Crystal; Method; Remark; εs
melt-quenched amorphous Si0.66Zr0.17B0.17O0.426N0.993; ML-DFT (r2SCAN); a learned potential made the glass; 9.6